ML estimates for real and hypothetical materials (not first-principles results).

| Crystal | Functional | Remark | Result |
|---|---|---|---|
| In<sub>0.1875</sub>Al<sub>0.625</sub>Ga<sub>0.1875</sub>N/In<sub>0.375</sub>Al<sub>0.625</sub>N heterostructure on GaN(0001) | ML-HSE06 + SOC | this method failed a lab check | conduction band lineup (In<sub>0.375</sub>Al<sub>0.625</sub>N measured from In<sub>0.1875</sub>Al<sub>0.625</sub>Ga<sub>0.1875</sub>N) -0.55 eV |
| Si0.1875Ge0.6875Sn0.125/Si0.5625Ge0.4375 on GaAs(110) | ML-HSE06 + SOC | this method failed a lab check | conduction band lineup (Si<sub>0.5625</sub>Ge<sub>0.4375</sub> measured from Si<sub>0.1875</sub>Ge<sub>0.6875</sub>Sn<sub>0.125</sub>) -0.07 eV |
| Al<sub>0.375</sub>Ga<sub>0.625</sub>As/In<sub>0.5625</sub>Al<sub>0.4375</sub>As<sub>0.8125</sub>P<sub>0.1875</sub> heterostructure on InP(001) | ML-HSE06 + SOC | this method failed a lab check | conduction band lineup (In<sub>0.5625</sub>Al<sub>0.4375</sub>As<sub>0.8125</sub>P<sub>0.1875</sub> measured from Al<sub>0.375</sub>Ga<sub>0.625</sub>As) -0.05 eV |
| Al<sub>0.9375</sub>Ga<sub>0.0625</sub>As<sub>0.375</sub>P<sub>0.625</sub>/ZnS<sub>0.5</sub>Se<sub>0.3125</sub>Te<sub>0.1875</sub> heterostructure on Si<sub>0.375</sub>Ge<sub>0.625</sub>(001) | ML-HSE06 + SOC | this method failed a lab check | conduction band lineup (ZnS<sub>0.5</sub>Se<sub>0.3125</sub>Te<sub>0.1875</sub> measured from Al<sub>0.9375</sub>Ga<sub>0.0625</sub>As<sub>0.375</sub>P<sub>0.625</sub>) 0.24 eV |
| In0.5625Al0.4375Sb/AlSb on In0.3125Ga0.6875Sb(001) | ML-HSE06 + SOC | this method failed a lab check | conduction band lineup (AlSb measured from In<sub>0.5625</sub>Al<sub>0.4375</sub>Sb) 0.17 eV |
| ZnSe<sub>0.3125</sub>Te<sub>0.6875</sub>/Si<sub>0.8125</sub>Ge<sub>0.1875</sub> heterostructure on Ge(110) | ML-HSE06 + SOC | this method failed a lab check | conduction band lineup (Si<sub>0.8125</sub>Ge<sub>0.1875</sub> measured from ZnSe<sub>0.3125</sub>Te<sub>0.6875</sub>) -0.57 eV |
| Al0.8125Ga0.1875P/In0.0625Ga0.9375As0.3125P0.6875 on GaAs(110) | ML-HSE06 + SOC | this method failed a lab check | conduction band lineup (In<sub>0.0625</sub>Ga<sub>0.9375</sub>As<sub>0.3125</sub>P<sub>0.6875</sub> measured from Al<sub>0.8125</sub>Ga<sub>0.1875</sub>P) 0.26 eV |
| Al<sub>0.1875</sub>Ga<sub>0.8125</sub>P/In<sub>0.5625</sub>Al<sub>0.4375</sub>P heterostructure on GaAs(001) | ML-HSE06 + SOC | this method failed a lab check | conduction band lineup (In<sub>0.5625</sub>Al<sub>0.4375</sub>P measured from Al<sub>0.1875</sub>Ga<sub>0.8125</sub>P) 0.20 eV |
| Al0.9375Ga0.0625As/ZnS0.375Se0.625 on ZnSe(110) | ML-HSE06 + SOC | this method failed a lab check | conduction band lineup (ZnS<sub>0.375</sub>Se<sub>0.625</sub> measured from Al<sub>0.9375</sub>Ga<sub>0.0625</sub>As) -0.21 eV |
| AlAs<sub>0.5625</sub>P<sub>0.4375</sub>/In<sub>0.125</sub>Al<sub>0.6875</sub>Ga<sub>0.1875</sub>As<sub>0.875</sub>P<sub>0.125</sub> heterostructure on InP(110) | ML-HSE06 + SOC | this method failed a lab check | conduction band lineup (In<sub>0.125</sub>Al<sub>0.6875</sub>Ga<sub>0.1875</sub>As<sub>0.875</sub>P<sub>0.125</sub> measured from AlAs<sub>0.5625</sub>P<sub>0.4375</sub>) 0.23 eV |
| In0.4375Ga0.5625As0.5625P0.4375/In0.0625Al0.625Ga0.3125As on GaAs(001) | ML-HSE06 + SOC | this method failed a lab check | conduction band lineup (In<sub>0.0625</sub>Al<sub>0.625</sub>Ga<sub>0.3125</sub>As measured from In<sub>0.4375</sub>Ga<sub>0.5625</sub>As<sub>0.5625</sub>P<sub>0.4375</sub>) 0.41 eV |
| Si0.21875Ge0.78125/Zn0.4375Cd0.1875Mg0.375S on GaAs(110) | ML-HSE06 + SOC | this method failed a lab check | conduction band lineup (Zn<sub>0.4375</sub>Cd<sub>0.1875</sub>Mg<sub>0.375</sub>S measured from Si<sub>0.21875</sub>Ge<sub>0.78125</sub>) 0.01 eV |
| Al<sub>0.6875</sub>Ga<sub>0.3125</sub>As<sub>0.5</sub>P<sub>0.5</sub>/In<sub>0.625</sub>Al<sub>0.375</sub>As<sub>0.875</sub>P<sub>0.125</sub> heterostructure on InP(001) | ML-HSE06 + SOC | this method failed a lab check | conduction band lineup (In<sub>0.625</sub>Al<sub>0.375</sub>As<sub>0.875</sub>P<sub>0.125</sub> measured from Al<sub>0.6875</sub>Ga<sub>0.3125</sub>As<sub>0.5</sub>P<sub>0.5</sub>) -0.09 eV |
| GaAs/In0.8125Ga0.1875As on InAs(110) | ML-HSE06 + SOC | this method failed a lab check | conduction band lineup (In<sub>0.8125</sub>Ga<sub>0.1875</sub>As measured from GaAs) -0.01 eV |
| In0.375Ga0.625As0.8125Sb0.1875/GaAs0.5Sb0.5 on In0.625Al0.375Sb(001) | ML-HSE06 + SOC | this method failed a lab check | conduction band lineup (GaAs<sub>0.5</sub>Sb<sub>0.5</sub> measured from In<sub>0.375</sub>Ga<sub>0.625</sub>As<sub>0.8125</sub>Sb<sub>0.1875</sub>) 0.28 eV |
| Si<sub>0.3125</sub>Ge<sub>0.6875</sub>/Si<sub>0.84375</sub>Ge<sub>0.15625</sub> heterostructure on Ge(001) | ML-HSE06 + SOC | this method failed a lab check | conduction band lineup (Si<sub>0.84375</sub>Ge<sub>0.15625</sub> measured from Si<sub>0.3125</sub>Ge<sub>0.6875</sub>) -0.51 eV |
| AlP<sub>0.4375</sub>Sb<sub>0.5625</sub>/AlSb heterostructure on In<sub>0.375</sub>Ga<sub>0.625</sub>As(001) | ML-HSE06 + SOC | this method failed a lab check | conduction band lineup (AlSb measured from AlP<sub>0.4375</sub>Sb<sub>0.5625</sub>) 0.10 eV |
| AlAs<sub>0.4375</sub>Sb<sub>0.5625</sub>/Al<sub>0.6875</sub>Ga<sub>0.3125</sub>Sb heterostructure on GaAs(110) | ML-HSE06 + SOC | this method failed a lab check | conduction band lineup (Al<sub>0.6875</sub>Ga<sub>0.3125</sub>Sb measured from AlAs<sub>0.4375</sub>Sb<sub>0.5625</sub>) 0.02 eV |
| In<sub>0.4375</sub>Ga<sub>0.5625</sub>Sb/In<sub>0.625</sub>Ga<sub>0.375</sub>As<sub>0.1875</sub>Sb<sub>0.8125</sub> heterostructure on InP<sub>0.5625</sub>Sb<sub>0.4375</sub>(110) | ML-HSE06 + SOC | this method failed a lab check | conduction band lineup (In<sub>0.625</sub>Ga<sub>0.375</sub>As<sub>0.1875</sub>Sb<sub>0.8125</sub> measured from In<sub>0.4375</sub>Ga<sub>0.5625</sub>Sb) -0.25 eV |
| Si/Si<sub>0.34375</sub>Ge<sub>0.65625</sub> heterostructure on Si<sub>0.75</sub>Ge<sub>0.25</sub>(110) | ML-HSE06 + SOC | this method failed a lab check | conduction band lineup (Si<sub>0.34375</sub>Ge<sub>0.65625</sub> measured from Si) 0.27 eV |
| CdS<sub>0.0625</sub>Se<sub>0.9375</sub>/In<sub>0.125</sub>Al<sub>0.875</sub>As<sub>0.4375</sub>Sb<sub>0.5625</sub> heterostructure on GaSb(001) | ML-HSE06 + SOC | this method failed a lab check | conduction band lineup (In<sub>0.125</sub>Al<sub>0.875</sub>As<sub>0.4375</sub>Sb<sub>0.5625</sub> measured from CdS<sub>0.0625</sub>Se<sub>0.9375</sub>) 1.06 eV |
| GaP<sub>0.25</sub>Sb<sub>0.75</sub>/AlAs<sub>0.625</sub>Sb<sub>0.375</sub> heterostructure on AlAs<sub>0.25</sub>Sb<sub>0.75</sub>(001) | ML-HSE06 + SOC | this method failed a lab check | conduction band lineup (AlAs<sub>0.625</sub>Sb<sub>0.375</sub> measured from GaP<sub>0.25</sub>Sb<sub>0.75</sub>) 0.17 eV |
| In<sub>0.1875</sub>Ga<sub>0.8125</sub>P<sub>0.8125</sub>Sb<sub>0.1875</sub>/In<sub>0.625</sub>Ga<sub>0.375</sub>As<sub>0.8125</sub>Sb<sub>0.1875</sub> heterostructure on Ge(110) | ML-HSE06 + SOC | this method failed a lab check | conduction band lineup (In<sub>0.625</sub>Ga<sub>0.375</sub>As<sub>0.8125</sub>Sb<sub>0.1875</sub> measured from In<sub>0.1875</sub>Ga<sub>0.8125</sub>P<sub>0.8125</sub>Sb<sub>0.1875</sub>) -0.66 eV |
| InP<sub>0.875</sub>Sb<sub>0.125</sub>/In<sub>0.875</sub>Ga<sub>0.125</sub>P heterostructure on InP(001) | ML-HSE06 + SOC | this method failed a lab check | conduction band lineup (In<sub>0.875</sub>Ga<sub>0.125</sub>P measured from InP<sub>0.875</sub>Sb<sub>0.125</sub>) 0.10 eV |